Q: What does ML-r2SCAN+rVV10 give for Cd<sub>3</sub>Li<sub>2</sub>GeSb<sub>2</sub>As<sub>2</sub> (space group I4/mmm) (at a temperature of 300 K)?
A: The median phonon group velocity (heat-carrying modes) is 1.8 km/s.

Task: estimate the ML-r²SCAN result for Cu<sub>2</sub>Ca<sub>2</sub>Sr<sub>3</sub>P<sub>4</sub> (space group Amm2) (at a temperature of 300 K).
Answer: median phonon group velocity (heat-carrying modes) 2.7 km/s

Q: What does ML-r²SCAN give for Al<sub>3</sub>AgAs<sub>2</sub>Se<sub>2</sub> (space group P-4m2) (at a temperature of 300 K)?
A: The median phonon group velocity (heat-carrying modes) is 1.9 km/s.

Task: estimate the ML-r²SCAN result for PdLa<sub>4</sub>LiO<sub>8</sub> (space group Cmmm) (at a temperature of 300 K).
Answer: median phonon group velocity (heat-carrying modes) 2.8 km/s